## CuH2Se2O8 (P21/c), at T = 300 K
ML-DFT-r2SCAN results
percent of lattice heat conduction due to interband phonon tunneling: 25.0

## SnFeLi2Se4 (Pmn21), at T = 300 K
ML-r2SCAN+rVV10 results
percent of lattice heat conduction due to interband phonon tunneling: 1.7

## AlInCdTe2O2 (P1), at T = 300 K
ML-r2SCAN+rVV10 results
percent of lattice heat conduction due to interband phonon tunneling: 3.1

## strontium dialuminate (C2/c), at T = 300 K
ML-DFT-r2SCAN results
percent of lattice heat conduction due to interband phonon tunneling: 6.2

## Y2O2Se (P-3m1), at 300 K
ML-DFT-r2SCAN results
percent of lattice heat conduction due to interband phonon tunneling: 0.9

## Ra2Si3O8 (P21/c), at T = 300 K
ML-DFT-r2SCAN results
percent of lattice heat conduction due to interband phonon tunneling: 26.5

## Ga2S3 (Fm-3m), at 300 K
ML-r2SCAN+rVV10 results
percent of lattice heat conduction due to interband phonon tunneling: 18.6

## GaGeS (R-3m), at T = 300 K
ML-r2SCAN+rVV10 results
percent of lattice heat conduction due to interband phonon tunneling: 0.2